Neural-network predictions for known or invented materials

[ML-HSE06] Cu3SbS3 (P21/c), P on S's site (remark: further charges may be stable): ε(0/+1) − E_v = 0.05 eV
[ML-HSE06] MgSrSe2 (Pna21), interstitial Mg (remark: further charges may be stable): ε(0/+1) − E_v = 3.18 eV
[ML-r2SCAN with HSE06 band edges] LuVO4 (lutetium vanadate) (P2/c), vanadium on the lutetium site (remark: further charges may be stable): ε(0/+1) − E_v = 2.06 eV
[ML-HSE06] Ga7AlP8 (F-43m), Cr on Ga's site (remark: further charges may be stable): ε(0/+1) − E_v = 0.26 eV
[ML-r2SCAN+rVV10 with HSE06 band edges] O1 P1 S3 Tl3 (P63), phosphorus on the oxygen site (P_O) (remark: further charges may be stable): ε(0/+1) − E_v = 0.86 eV
[ML-HSE06] K4Na2Al2GaSn2P7 (P-1), P vacancy (remark: further charges may be stable): ε(0/+1) − E_v = 1.16 eV
[ML-r2SCAN with HSE06 band edges] Cl1 Cu1 O2 Sr2 (R-3m), hydrogen at an interstitial site (H_i) (remark: further charges may be stable): ε(0/+1) − E_v = 2.20 eV
[ML-HSE06] Bi2S3 (bismuth sulphide) (C2/m), bismuth on the sulfur site (Bi_S) (remark: further charges may be stable): ε(0/+1) − E_v = 1.26 eV